Estimated by a model fitted to DFT

Q: What does ML-predicted HSE06 give for Ba on Hf's site next to P on O's site in monoclinic HfO2 in P21/c (remark: shallow levels aren't counted)?
A: The (−/+) transition level above the valence band is 2.95 eV.

Task: estimate the ML-predicted HSE06 result for the As–Li complex (As_O–Li_i) in β-Ga2O3 in C2/m (remark: shallow levels aren't counted).
Answer: (2+/4+) transition level above the valence band 1.35 eV

Task: estimate the ML-estimated HSE06 result for Al on Si's site next to Bi on Si's site in 4H-SiC in P63mc (remark: shallow levels aren't counted).
Answer: (2−/0) transition level above the valence band 2.81 eV

Q: What does estimated HSE06 give for the Ba–Li complex (Ba_Si–Li_i) in alpha-quartz SiO2 (remark: shallow levels aren't counted)?
A: The (+/2+) double donor level above the valence band is 0.39 eV.

Q: What does estimated HSE06 give for the C–Ga complex (C_S–Ga_W) in tungstenite (WS2) in P6_3/mmc (remark: shallow levels aren't counted)?
A: The (3−/2−) triple acceptor level above the valence band is 1.11 eV.

Task: estimate the ML-predicted HSE06 result for the Fe–Zn complex (Fe_Al–Zn_Al) in α-Al2O3 (remark: shallow levels aren't counted).
Answer: (3−/2−) triple acceptor level above the valence band 7.93 eV

Task: estimate the ML-HSE06 result for Al on Sn's site next to Ca on Sn's site in rutile SnO2 in P42/mnm (remark: shallow levels aren't counted).
Answer: (2−/−) double acceptor level above the valence band 1.52 eV

Task: estimate the ML-HSE06 result for the N–Sb complex (N_Si–Sb_Si) in zinc blende Si0.5Ge0.5 in F-43m (atomically ordered alloy) (remark: shallow levels aren't counted).
Answer: (0/+) donor level above the valence band 0.33 eV

Q: What does ML-HSE06 give for the Li–Sr complex (Li_In–Sr_In) in bixbyite In2O3 in Ia-3 (remark: shallow levels aren't counted)?
A: The (3−/2−) triple acceptor level above the valence band is 2.04 eV.

Task: estimate the estimated HSE06 result for Cl on N's site next to Hf on Ga's site in wurtzite GaN in P63mc (remark: shallow levels aren't counted).
Answer: (+/3+) transition level above the valence band 2.39 eV

Q: What does ML-estimated HSE06 give for the Sn–N complex (Sn_Zr–N_i) in m-ZrO2 (remark: shallow levels aren't counted)?
A: The (2−/−) double acceptor level above the valence band is 3.55 eV.